LiHoW2O8 (P2/c) by ML-hybrid DFT (HSE06) → ion-clamped dielectric constant 3.9
BaVO3 (Cm) by ML-hybrid DFT (HSE06) → ion-clamped dielectric constant 5.7
K3AuTe3 (C2/m) by ML-r²SCAN and r²SCAN+rVV10 → ion-clamped dielectric constant 6.1
Nd2Mo2O7 (I41/a) by ML-hybrid DFT (HSE06) → ion-clamped dielectric constant 5.9
ScIrS3 (P2/c) by ML-DFT (r2SCAN) → optical dielectric constant calculated with r2SCAN 12
LiScCr3Mo2O11 (P1) by ML-hybrid DFT (HSE06) → ion-clamped dielectric constant 5.3
Cs3Sc2AlF12 (P31) by ML-DFT (r2SCAN) → optical dielectric constant calculated with r2SCAN 2.2
RbCaBr3 (Cmcm) by ML-HSEsol → ion-clamped dielectric constant 2.8